LaGaTe (space group F-43m, cubic) / ML-r²SCAN+rVV10 (remark: without LO-TO splitting) / top zone-centre optical mode 150 cm-1
single-layer InSe contacted by Re (0001) / ML-r²SCAN+rVV10 with HSE06 band edges (remark: this method failed a lab check) / n-SBH 0.68 eV